La4Cu2O7 (#46); ML-DFT-r2SCAN; highest polar longitudinal frequency: 627 cm-1